Estimates from a network trained on simulations for known or invented materials (not first-principles results).

When Mn2InGaAs2 (space group P-3m1) is calculated with ML-DFT (r2SCAN) (remark: without LO-TO splitting), the highest Γ-point phonon frequency is 239 cm-1. We ran ML-r2SCAN+rVV10 on La₆Ge₃Se₁₄ (space group #143) and found that its m_e* is 0.82 m₀. We ran ML-r2SCAN with HSE06's shift on amorphous Bi₂O₃-ZrO₂-HfO₂ (molar ratio 43.9:38.8:17.3) (remark: a learned potential made the glass; this method failed a lab check) and found that its predicted Tauc gap is 3.40 eV. When a Ca dopant on a Ru site (Ca(Ru)) in Ru₃Al₂Si₃ (space group #2) is calculated with ML-r2SCAN with HSE06 band edges (remark: further charges may be stable), the donor level (+1/0) above E_v is 0.15 eV. When an interstitial H atom (Hᵢ) in zinc oxide (space group #216) is calculated with ML-hybrid DFT (HSE06) (remark: further charges may be stable), the donor level (+1/0) above E_v is 2.40 eV. We ran an ML model of the study of adsorption in HSE06 (starting from r2SCAN's structures) on the Ba₂BiN₂(0001) surface (space group #166) and found that its HSE06 adsorption energy of Cl is -1.96 eV. When amorphous La54Al46 oxynitride with 37% N is calculated with ML-r2SCAN with HSE06's shift (remark: a learned potential made the glass; this method failed a lab check), the predicted Tauc gap is 3.48 eV. When the TlMnVBr₆(100) surface (space group #5) is calculated with ML-r2SCAN+U+rVV10, the valence band maximum below the vacuum level is 6.34 eV. When a dilute Rh impurity in aluminum is calculated with ML-DFT (r2SCAN), the E_sol relative to the pure solute element is -2.19 eV. When the GeV(BO₃)₂(101̄0) surface (space group #148) is calculated with ML-DFT (r2SCAN), the surface formation energy is 1.23 J/m^2. When amorphous Si41Ti34Ba25 oxide is calculated with ML-DFT (r2SCAN) (remark: a learned potential made the glass), the static dielectric constant ε_0 is 11.8. We ran ML-DFT (r2SCAN) on amorphous Si92La8 oxynitride with 15% N (remark: a learned potential made the glass) and found that its energy of formation (E_form) is -2.63 eV atom⁻¹. We ran ML-r2SCAN+rVV10 on the Y₆Bi₂AsTe₃(102) surface (space group #12) and found that its E_vac − E_F is 3.24 eV. We ran ML-DFT (r2SCAN) on RaSr₃F₈ (space group #221) and found that its hole effective mass is 3.6 m₀. When Ta2SbO7 (space group Cc) is calculated with ML-r2SCAN+rVV10, the formation energy per atom is -2.65 eV atom⁻¹. We ran ML-HSE06 + SOC on In₀.₁₂₅Ga₀.₈₇₅As₀.₂₅Sb₀.₇₅/GaSb (substrate: InAs(001)) (remark: this method failed a lab check) and found that its conduction band offset of the second layer with respect to the first layer is 0.34 eV. We ran ML-HSE06 + SOC on ZnS₁₋ₓTeₓ (x = 0.5625)/AlₓGa₁₋ₓSb (x = 0.5625) (substrate: InAs(001)) (remark: this method failed a lab check) and found that its conduction band offset of the second layer with respect to the first layer is 0.40 eV. When amorphous SiO₂-Nb₂O₅ (molar ratio 79.5:20.5) is calculated with ML-r2SCAN+rVV10 (remark: a learned potential made the glass), the density (d) is 2.88 g/cm³. We ran ML-DFT (r2SCAN) on amorphous Co₈₁B₁₀Hf₉ (remark: a learned potential made the glass) and found that its density (d) is 9.63 g/cm³. When amorphous Hf57Y43 oxide is calculated with ML-r2SCAN with HSE06's shift (remark: a learned potential made the glass; this method failed a lab check), the predicted Tauc gap is 5.49 eV. We ran ML-r2SCAN+rVV10 on the ScAl₃(100) [Pm3̄m]/YRh₂(100) [Fd3̄m] interface (remark: this method failed a lab check) and found that its separation work is 3.88 J/m^2. When the BaAu₂P₄(001) [Fddd]/HfZrO₄(102̄) [P2₁] [ferroelectric hafnia (210)] interface is calculated with ML-r2SCAN+rVV10 with HSE06 band edges, the valence band offset of the film with respect to the substrate is 3.43 eV. We ran ML-DFT (r2SCAN) on the PdV₂O₆(110) surface (space group #136) and found that its valence band maximum below the vacuum level is 6.51 eV. We ran ML-r2SCAN+rVV10 on amorphous ZrO₂-Y₂O₃ (molar ratio 83:17) (remark: a learned potential made the glass) and found that its density (d) is 5.43 g/cm³. We ran ML-r2SCAN with hybrid band edges on amorphous Be0.6In0.4O1.2 on 4H-SiC (remark: a learned potential made the glass; this method failed a lab check) and found that its conduction-edge offset (insulator relative to the semiconductor) is -1.15 eV. When KCo₄Ga₅ (space group #127) is calculated with ML-r2SCAN+rVV10, the formation energy per atom is -0.11 eV atom⁻¹. We ran ML-DFT (r2SCAN) on Hf₃Sc₆Ta₂Al₃V₄ (space group #115) and found that its predicted bandgap is 0.00 eV. When the VB(111) [Cmcm]/GaP(110) [F4̄3m] interface is calculated with ML-r2SCAN+rVV10 (remark: this method failed a lab check), the separation work is 2.25 J/m^2. When CsY2AgS4 (space group Amm2) is calculated with ML-r2SCAN+rVV10, without spin-orbit coupling, over all directions, the m_e* is 0.67 m₀. We ran ML-DFT (r2SCAN) on the IrPt₃Sn₄(101̄0) surface (space group #164) and found that its E_vac − E_F is 4.45 eV. We ran ML-r2SCAN+rVV10 on amorphous Al₂O₃-P₂O₅-TiO₂ (molar ratio 43.1:19.5:37.4) (remark: a learned potential made the glass) and found that its density (d) is 3.06 g/cm³. We ran ML-r2SCAN+rVV10 on amorphous Al₂O₃-MgO-SiO₂ (molar ratio 42.9:50:7.1) (remark: a learned potential made the glass) and found that its formation energy relative to the pure elements is -3.13 eV atom⁻¹.